# ML estimates (not simulated directly)

* Ir4Tc3O12 (Aea2): ML-HSE06 predicted band gap 0.13 eV
* K2Pd3S4 (Fmmm): ML-HSE06 predicted band gap 2.07 eV
* Cs4Tl2Sn4Pb2O9 (C2/c): ML-HSE06 predicted band gap 2.19 eV
* GeBi2Te2Se2 (R3m): ML-HSE06 predicted band gap 0.66 eV
* Ba4Te3Se (P2/c): ML-HSE06 predicted band gap 2.39 eV
* Na2YIO6 (P2_1/c): ML-HSE06 predicted band gap 4.70 eV
* BaIn2Sn2O8 (Pnma): ML-GW (G0W0 from r2SCAN) predicted band gap 3.56 eV
* Ba2Ga2O5 (Pbca): ML-DD-RSH-CAM with spin-orbit coupling predicted band gap 6.50 eV
* Tl2MoF6 (I4/m): ML-HSE06 predicted band gap 2.26 eV
* Ga2CuB8O16 (Pbam): ML-HSE06 predicted band gap 4.41 eV
* Ca2Sn2Bi (P4/mbm): ML-HSE06 predicted band gap 0.00 eV
* Sc4In2N (Cmmm): ML-HSE06 predicted band gap 0.00 eV
* Mg4BeSi6As8P2 (C2): ML-DD-RSH-CAM with spin-orbit coupling predicted band gap 1.79 eV
* Sc2Sb5Ir3Ru2Pt3O30 (P3m1): ML-HSE06 predicted band gap 1.13 eV
* CdTeS3 (P2_1/c): ML-HSE06 predicted band gap 2.57 eV
* Cs2Rb6Cd5In2Sb8 (Cmcm): ML-HSE06 predicted band gap 0.76 eV